Estimates from a network trained on simulations (not simulated directly)

With ML-r²SCAN+U, we obtain for Fe1 Mg1 O4 Ru1 [Imma, No. 74] a bulk modulus of 177 GPa.
Calculations on Mg1 Mn1 Te2 [P-4m2, No. 115] with ML-r²SCAN+rVV10 yield a bulk modulus of 40.6 GPa.
Calculations on Ba1 Mg1 Pt2 [P4/mmm, No. 123] with ML-r²SCAN yield a bulk modulus of 69 GPa.
Calculations on Al1 Mg3 Y4 [P4/mmm, No. 123] with ML-r²SCAN yield a bulk modulus of 48.6 GPa.
Calculations on Fe6 Ru5 Ti9 [C2/m, No. 12] with ML-r²SCAN yield a bulk modulus of 181 GPa.
Calculations on K8OSe3 [I4/mmm] with ML-r²SCAN yield a bulk modulus of 18.6 GPa.
With ML-r²SCAN+rVV10, we obtain for Al1 Cu1 Ge1 N4 Si1 [Pc, No. 7] a bulk modulus of 217 GPa.
With ML-r²SCAN, we obtain for Fe3 La7 Sc1 Se15 [Fd-3m, No. 227] a bulk modulus of 57 GPa.
Calculations on B1 Co3 Mg1 [Pm-3m, No. 221] with ML-r²SCAN yield a bulk modulus of 153 GPa.
With ML-r²SCAN+U, we obtain for Be3 Mn4 O6 Se1 [Fm-3m, No. 225] a bulk modulus of 148 GPa.
With ML-r²SCAN+rVV10, we obtain for Ta2CSb2 [P-3m1] a bulk modulus of 68 GPa.
Calculations on C15H18Cl2O3 [P-1, No. 2] with ML-r²SCAN+rVV10 yield a bulk modulus of 11.7 GPa.